Q: What does ML-r2SCAN+rVV10 give for a HfS2(0001)/NiSb2(010) junction (remark: this method failed a lab check)?
A: The W_sep is 0.29 J/m^2.

Task: estimate the ML-r2SCAN+rVV10 result for a LaSn3(111)/CaF2(111) junction (remark: this method failed a lab check).
Answer: W_sep 0.48 J/m^2

Q: What does ML-r2SCAN+rVV10 give for a PdCu3(100)/InGaAs2(100) [zincblende (110)] junction (remark: this method failed a lab check)?
A: The W_sep is 2.03 J/m^2.

Task: estimate the ML-r2SCAN+rVV10 result for a Cu2CdGeTe4(001)/GaAs(100) junction (remark: this method failed a lab check).
Answer: W_sep 1.17 J/m^2

Task: estimate the ML-r2SCAN+rVV10 result for a ZnSnAs2(110)/In2Ge2O7(110) junction (remark: this method failed a lab check).
Answer: W_sep 1.00 J/m^2

Task: estimate the ML-r2SCAN+rVV10 result for a Ba2Nb5O9(001)/MgO(100) junction (remark: this method failed a lab check).
Answer: W_sep 1.89 J/m^2

Q: What does ML-r2SCAN+rVV10 give for a LaCuOS(001)/MgAl2O4(100) junction (remark: this method failed a lab check)?
A: The W_sep is 1.63 J/m^2.

Q: What does ML-r2SCAN+rVV10 give for P63/mmc NbSe2(0001) on Immm Li2PdO2(001) (remark: this method failed a lab check)?
A: The W_sep is 0.61 J/m^2.

Q: What does ML-r2SCAN+rVV10 give for a SrS2(001)/Ca4As2O(001) junction (remark: this method failed a lab check)?
A: The W_sep is 0.84 J/m^2.

Q: What does ML-r2SCAN+rVV10 give for Pn-3m Cu2O(110) on P3221 SiO2(10-10) (remark: this method failed a lab check)?
A: The W_sep is 2.31 J/m^2.

Q: What does ML-r2SCAN+rVV10 give for I41/amd Zr9S2(001) on P42/nmc ZrO2(100) (remark: this method failed a lab check)?
A: The W_sep is 2.40 J/m^2.

Q: What does ML-r2SCAN+rVV10 give for Fm-3m Pt(111) on Pbca ZnAs(001), fit 3 (remark: this method failed a lab check)?
A: The W_sep is 2.44 J/m^2.